Formula	Symmetry	Functional	Result
YNiGe	R-3m	ML-r2SCAN	modulus of elasticity in shear 49 GPa
Sc2Mn3Cu	P63/mmc	ML-r2SCAN	estimated bandgap 0.00 eV
Mg2Al	P63/mmc	ML-r2SCAN	modulus of elasticity in shear 24.3 GPa
monolayer α-In2Se3 (tetrahedral In down) on MoSi2(110)	-	ML-r2SCAN+rVV10	unrelaxed interfacial cleavage energy 1.41 J m-2